crystal  theory  remark  Schottky barrier to the conduction band [eV]
hexagonal AuSn(10-11) on monoclinic La₂SiO₅(100)  ML-r²SCAN+rVV10 with HSE06 band edges  this method failed a lab check  2.9
hexagonal Mg(0001) on orthorhombic SrSi₆N₈(100)  ML-r²SCAN+rVV10 with HSE06 band edges  this method failed a lab check  1.6
fcc Ni(100) on tetragonal TeO₂(101)  ML-r²SCAN+rVV10 with HSE06 band edges  this method failed a lab check  1.8
face-centered cubic Pb(100) on stannite-type Cu₂CdGeTe₄(001)  ML-r²SCAN+rVV10 with HSE06 band edges  this method failed a lab check  0.1
α-Al(110) on cubic MgS(100), lattice match 2  ML-r²SCAN+rVV10 with HSE06 band edges  this method failed a lab check  1.3
β-MoTe₂(001) on AlTe(0001) [P6₃/mmc]  ML-r²SCAN+rVV10 with HSE06 band edges  this method failed a lab check  0.9
hexagonal TaSi₂(10-11) on tetragonal CaHCl(001)  ML-r²SCAN+rVV10 with HSE06 band edges  this method failed a lab check  2.0
D88 Ti₅Si₃(10-11) on rhombohedral LaAlO₃(10-14)  ML-r²SCAN+rVV10 with HSE06 band edges  this method failed a lab check  1.0
orthorhombic ZrSi(001) on NaCl-type KH(100)  ML-r²SCAN+rVV10 with HSE06 band edges  this method failed a lab check  0.9
tetragonal NbAs(001) on cubic CdSe(100)  ML-r²SCAN+rVV10 with HSE06 band edges  this method failed a lab check  0.2
orthorhombic Cu₃Sn(001) on cubic KMgF₃(100)  ML-r²SCAN+rVV10 with HSE06 band edges  this method failed a lab check  4.4
tetragonal TiAl(101) on cubic CdTe(111)B  ML-r²SCAN+rVV10 with HSE06 band edges  this method failed a lab check  0.4
tetragonal NbP(103) on monoclinic Y₂SiO₅(20-1), lattice match 3  ML-r²SCAN+rVV10 with HSE06 band edges  this method failed a lab check  2.8
Pm-3m ThRh3(110) on Cmce Ba2PdF6(100)  ML-r²SCAN+rVV10 with HSE06 band edges  this method failed a lab check  1.0
hexagonal Cr₂AlC(0001) on tetragonal PdSe(100)  ML-r²SCAN+rVV10 with HSE06 band edges  this method failed a lab check  0.2
B2 SmRh(100) on cubic CaSe(100)  ML-r²SCAN+rVV10 with HSE06 band edges  this method failed a lab check; 4f levels left out  0.8